According to ML-r2SCAN meta-GGA, Y₃CdAlS₇ (No. 173) (at 300 K) has a c-axis lattice thermal conductivity of 1.80 W m⁻¹ K⁻¹.
According to ML-r2SCAN+rVV10, Ba₂GeSb₄S₁₀ (No. 135) (at 300 K) has a c-axis lattice thermal conductivity of 0.75 W m⁻¹ K⁻¹.
According to ML-r2SCAN meta-GGA, Ag2AuSc3O6 (P-3m1) (at 300 K) has a c-axis lattice thermal conductivity of 15.7 W m⁻¹ K⁻¹.
At the ML-r2SCAN meta-GGA level, CaNd₄MgTiRuO₁₂ (No. 1) (at 300 K) shows a c-axis lattice thermal conductivity of 3.37 W m⁻¹ K⁻¹.
At the ML-r2SCAN+rVV10 level, CsSbCl6 (C2/c) (at 300 K) shows a c-axis lattice thermal conductivity of 0.44 W m⁻¹ K⁻¹.
According to ML-r2SCAN+rVV10, Ag2SiSe3 (P-1) (at 300 K) has a c-axis lattice thermal conductivity of 0.45 W m⁻¹ K⁻¹.
According to ML-r2SCAN meta-GGA, Sr₂Mn₂BiP (No. 12) (at 300 K) has a c-axis lattice thermal conductivity of 1.81 W m⁻¹ K⁻¹.
At the ML-r2SCAN+U level, MnPtHfO₆ (No. 102) (at 300 K) shows a c-axis lattice thermal conductivity of 15.6 W m⁻¹ K⁻¹.